Fm-3m Pt(111) on P21/m TiS3(001) | ML-r2SCAN+rVV10 with HSE06 band edges (remark: this method failed a lab check) | n-type Schottky barrier 0.3 eV
Co2SbO6 (space group P-31m) | ML-r²SCAN | predicted bandgap energy 0.0 eV
Mg2SiO4 (space group Cmc21), Pm on Mg's site | ML-r2SCAN with HSE06 band edges (remark: further charges may be stable; 4f levels left out) | acceptor ionization energy (0/1-) 6.4 eV
full-Heusler Co$_{2}$MnGe(110) contact on trigonal Pd$_{3}$P$_{2}$S$_{8}$(0001) | ML-r2SCAN+rVV10 with HSE06 band edges (remark: this method failed a lab check) | n-type Schottky barrier 0.8 eV
ZrSiS/1L PtTe$_{2}$ | ML-r2SCAN+rVV10 | W$_{ad}$ (unrelaxed) 0.3 J m⁻²
PdSb on 4H-SiC(000$\bar{1}$) | ML-r²SCAN | interfacial energy γ 1.4 J m⁻²
In$_{0.8125}$Al$_{0.1875}$P/In$_{0.25}$Al$_{0.75}$As$_{0.5}$Sb$_{0.5}$ heterojunction on GaSb(110) | ML-HSE06 + spin-orbit coupling (remark: this method failed a lab check) | barrier height for electrons going from In$_{0.8125}$Al$_{0.1875}$P to In$_{0.25}$Al$_{0.75}$As$_{0.5}$Sb$_{0.5}$ 0.7 eV
a-SiO$_{2}$-Al$_{2}$O$_{3}$-MgO (molar ratio 72.4:14.9:12.6) | an ML model of a learned potential | ρ 2.4 g/cm3
Zn2As2S7 (space group P21/c), neutral S vacancy, S-rich | ML-r²SCAN | defect formation energy 0.5 eV
Ba4Zr3HfO12 (space group I4mm), Ba migration by the vacancy mechanism, charge: 2, path: the easiest | ML-r2SCAN on a learned potential's paths | migration barrier 3.8 eV
amorphous SiO$_{2}$–ZrNi interface | ML-r²SCAN (remark: a learned potential made the glass; this method failed a lab check) | Φ$_{m}$,eff 3.7 eV
RbLiMgO$_{2}$ (space group C2/m) | ML-r²SCAN (remark: without LO-TO splitting) | highest phonon wavenumber at q = 0 (without LO–TO splitting) 635 1/cm
Ni (space group P6$_{3}$/mmc), single yttrium impurity atom | ML-r²SCAN | dissolution energy from the elemental solute 0.4 eV
TiW$_{4}$ (space group R$\bar{3}$m) | ML-r2SCAN+rVV10 | formation enthalpy -0.1 eV atom⁻¹
La$_{4}$N$_{2}$Se$_{3}$ (space group C2/c), substitutional antimony impurity at the selenium site (SbSe) | ML-HSE06 (remark: further charges may be stable) | acceptor ionization energy (0/1-) 1.2 eV
Ta2Rh2Ge (space group R-3m), (01-15) surface | ML-RPBE | H adsorption energy (RPBE) -0.6 eV
amorphous Zr0.7V0.3O2.15 on Ge | ML-r2SCAN with hybrid band edges (remark: a learned potential made the glass; this method failed a lab check) | CBO (Zr$_{0.7}$V$_{0.3}$O$_{2.15}$ minus Ge) 1.4 eV
a-SiO$_{2}$/(B,Be)O$_{x}$/a-HfO$_{2}$ (B:Be = 50:50 in the interlayer) | ML-r²SCAN (remark: a learned potential made the glass; this method failed a lab check; the HfO2 is largely crystalline) | ΔVt 0.00 V
GSO (Gd$_{2}$SiO$_{5}$) | ML-r²SCAN (remark: without LO-TO splitting) | highest phonon wavenumber at q = 0 (without LO–TO splitting) 1010 1/cm
Cu$_{4}$Si (space group I4/m) | ML-PBEsol | G 56 GPa
Mg$_{2}$SnSiP$_{4}$ (space group P1) | ML-r2SCAN and r2SCAN+rVV10 | static dielectric constant κ 10
amorphous C66Ba26Y8 oxynitride with 15% N | ML-r2SCAN+rVV10 (remark: a learned potential made the glass) | ρ 4.3 g/cm3
YTlO$_{3}$(20$\bar{1}$) slab (space group C2/m) | ML-r²SCAN | VBM depth below vacuum 6.3 eV
α-Tl(0001) contact on cubic Ge(111), fit 2 | ML-r2SCAN+rVV10 with HSE06 band edges (remark: this method failed a lab check) | n-type Schottky barrier 0.7 eV